Estimates, from a fitted model

For each compound: ML-estimated thermal conductivity [W/(cm K)]; ML-estimated volume per atom [Å³]; ML-estimated Debye temperature Θ_D [K]; ML-estimated enthalpy of formation ΔH_f [eV/atom]
titanium iron germanide (Ti0.1Fe0.9Ge) | 0.028 13.5 450 -0.19
AgPSe2 | 0.0076 22 179 -0.14
VGeF7 | 0.030 12.9 323 -2.86
aluminum gallium oxide (Al0.98Ga1.02O3) | 0.13 9.4 739 -2.86
Sr4TmGa2.76Al0.24O10 | 0.018 14.7 400 -2.98
samarium cobalt antimonide (SmCoSb) | 0.023 21 272 -0.77
Ag2GeS2 | 0.0046 20 203 -0.25
bismuth bromide (Bi5Br9) | 0.0067 34 117 -0.63
Pb0.89Sn0.11S | 0.010 26 200 -0.50
Pd-Ir compound Pd0.12Ir0.88 | 1.1 14.2 380 0.02
barium strontium fluoride (Ba0.94Sr0.06F2) | 0.042 19.6 284 -4.18
Cs3Bi2I6Br3 | 0.0020 44 111 -1.12
MnAsS3 | 0.028 21 251 -0.53
terbium lanthanum scandium oxide (Tb0.9La0.1ScO3) | 0.023 12.6 523 -3.92
LaTe2BiO | 0.012 28 173 -1.57